Surrogate-model predictions

Q: What does ML-HSE06 give for a complex of a nitrogen atom occupying an oxygen site and scandium substituting for hafnium in monoclinic HfO2?
A: The binding energy (positive if they attract) (between neutral defects) is 1.64 eV.